Estimated by a model fitted to DFT

Within ML-predicted r²SCAN+rVV10, Ta2Te3(20-1)/Sr2SnS4(100) (remark: this method failed a lab check: work of separation) is found to have a work of separation of 0.3 J/m². Pt(110)/PtF4(110) was studied in ML-predicted r²SCAN+rVV10 (remark: this method failed a lab check: work of separation), where its work of separation equals 1.5 J/m². Within ML-predicted r²SCAN+rVV10, TaSi2(10-11)/BaAl2O4(0001) (remark: this method failed a lab check: work of separation) is found to have a work of separation of 1.3 J/m². Within ML-predicted r²SCAN+rVV10, I-42d AgGaSe2(110) on R-3m CsICl2(01-12) is found to have a work of separation of 0.3 J/m². Ir2Si(100)/NdScO3(101) was studied in ML-predicted r²SCAN+rVV10 (remark: this method failed a lab check: work of separation), where its work of separation equals 2.3 J/m². Within ML-predicted r²SCAN+rVV10, AgMg(110) on Ni2B(112) (CuAl2 structure) (remark: this method has passed no lab check, and failed one on pairs that react) is found to have a work of separation of 3 J/m². P-3m1 SiTe2(10-10) on Pmn21 AgCd2GaS4(100) was studied in ML-predicted r²SCAN+rVV10 (remark: this method failed a lab check: work of separation), where its work of separation equals 0.3 J/m². Within ML-predicted r²SCAN+rVV10, Cu(100)/Ir4Si5(10-1) is found to have a work of separation of 3.2 J/m². Fe3Al(100)/PdP2O6(010) was studied in ML-predicted r²SCAN+rVV10 (remark: this method failed a lab check: work of separation), where its work of separation equals 1.3 J/m². V3B2(100)/GaP(110) was studied in ML-predicted r²SCAN+rVV10 (remark: this method failed a lab check: work of separation), where its work of separation equals 3.1 J/m². Within ML-predicted r²SCAN+rVV10, P63/mmc WB2(0001) on Fd-3m ZrMo2(111) is found to have a work of separation of 6.4 J/m². TiSi2(021) [Cmcm]/NiSb2(010) was studied in ML-predicted r²SCAN+rVV10, where its work of separation equals 1.6 J/m². Within ML-predicted r²SCAN+rVV10, PtGe(101)/NbB2(0001) is found to have a work of separation of 4.4 J/m². Within ML-predicted r²SCAN+rVV10, Na2O(111)/InGaO3(0001) is found to have a work of separation of 0.9 J/m². FeAl3Si2(110)/Al(111) was studied in ML-predicted r²SCAN+rVV10, where its work of separation equals 2.1 J/m². a Cd(0001) coating on Na2O(110) was studied in ML-predicted r²SCAN+rVV10 (remark: this method failed a lab check: a work of adhesion's change between two substrates), where its work of separation equals 0.8 J/m².